## disilicon dinitride oxide (010)/yttrium(0001) interface
ML-r2SCAN+rVV10 with HSE06 band edges results
electron barrier: 3.25 eV

## baddeleyite-structured zirconia(001)/osmium(0001) interface
ML-r2SCAN+rVV10 with HSE06 band edges results
electron barrier: 1.71 eV

## W(110) on CaCO3(10−14) (calcite structure)
ML-r2SCAN+rVV10 with HSE06 band edges results
electron barrier: 3.24 eV

## Au(111) on Al2SiO5(001) (andalusite structure)
ML-r2SCAN+rVV10 with HSE06 band edges results
electron barrier: 4.22 eV

## zinc aluminate (001)/silver(001) interface
ML-r2SCAN+rVV10 with HSE06 band edges results
electron barrier: 2.33 eV

## α-cristobalite-structured silica(101)/copper(001) interface
ML-r2SCAN+rVV10 with HSE06 band edges results
electron barrier: 3.66 eV

## lead tungstate (001)/CuAu(101) interface
ML-r2SCAN+rVV10 with HSE06 band edges results
electron barrier: 1.54 eV

## Pb(111) on Y2Si2O7(111) (thortveitite structure)
ML-r2SCAN+rVV10 with HSE06 band edges results
electron barrier: 2.53 eV

## Pt(001) on CeO2(110) (fluorite structure)
ML-r2SCAN+rVV10 with HSE06 band edges results
electron barrier: 1.08 eV

## potassium chloride (110)/zinc(0001) interface
ML-r2SCAN+rVV10 with HSE06 band edges results
electron barrier: 2.80 eV

## Sc(0001) on LiTaO3(10−10) (lithium niobate structure)
ML-r2SCAN+rVV10 with HSE06 band edges results
electron barrier: 0.57 eV

## barium tungstate (101)/bismuth(0001) interface
ML-r2SCAN+rVV10 with HSE06 band edges results
electron barrier: 3.30 eV

## lithium gallate (100)/cobalt(0001) interface
ML-r2SCAN+rVV10 with HSE06 band edges results
electron barrier: 1.72 eV

## corundum-structured indium oxide (0001)/CuZn(110) interface
ML-r2SCAN+rVV10 with HSE06 band edges results
electron barrier: -0.27 eV

## Na(110) on SrHfO3(001) (orthorhombic perovskite structure)
ML-r2SCAN+rVV10 with HSE06 band edges results
electron barrier: 1.10 eV

## Tl(0001) on MgO(110) (rock salt structure)
ML-r2SCAN+rVV10 with HSE06 band edges results
electron barrier: 3.07 eV

## yttrium oxyfluoride (0001)/ruthenium(0001) interface
ML-r2SCAN+rVV10 with HSE06 band edges results
electron barrier: 3.09 eV

## zinc fluoride (110)/iridium(001) interface
ML-r2SCAN+rVV10 with HSE06 band edges results
electron barrier: 2.16 eV

## zinc gallate (001)/chromium(110) interface
ML-r2SCAN+rVV10 with HSE06 band edges results
electron barrier: 0.48 eV

## barium fluoride (111)/zinc(0001) interface
ML-r2SCAN+rVV10 with HSE06 band edges results
electron barrier: 3.26 eV

## calcium tungstate (001)/niobium(110) interface
ML-r2SCAN+rVV10 with HSE06 band edges results
electron barrier: 1.14 eV

## yttrium phosphate (100)/rhenium(0001) interface
ML-r2SCAN+rVV10 with HSE06 band edges results
electron barrier: 3.59 eV

## Mg-terminated potassium magnesium fluoride (001)/cerium(001) interface
ML-r2SCAN+rVV10 with HSE06 band edges results
electron barrier: 2.60 eV

## Re(0001) on SrO(001) (rock salt structure)
ML-r2SCAN+rVV10 with HSE06 band edges results
electron barrier: 2.03 eV

## magnesium silicon nitride (100)/strontium(111) interface
ML-r2SCAN+rVV10 with HSE06 band edges results
electron barrier: 2.69 eV

## Sr-terminated strontium hafnate (101)/tin(100) interface
ML-r2SCAN+rVV10 with HSE06 band edges results
electron barrier: 2.23 eV

## niobium pentoxide (111)/silver(111) interface
ML-r2SCAN+rVV10 with HSE06 band edges results
electron barrier: 0.53 eV

## Y(0001) on Sr2TiO4(001) (K2NiF4 structure)
ML-r2SCAN+rVV10 with HSE06 band edges results
electron barrier: -0.22 eV

## Sn(100) on Zr-ended SrZrO3(010) (orthorhombic perovskite structure)
ML-r2SCAN+rVV10 with HSE06 band edges results
electron barrier: 1.74 eV

## sodium tantalate (001)/cadmium(0001) interface
ML-r2SCAN+rVV10 with HSE06 band edges results
electron barrier: 0.11 eV

## Li-terminated lithium aluminate (101)/zirconium(0001) interface
ML-r2SCAN+rVV10 with HSE06 band edges results
electron barrier: 1.46 eV

## yttrium disilicate (110)/gold(001) interface
ML-r2SCAN+rVV10 with HSE06 band edges results
electron barrier: 3.23 eV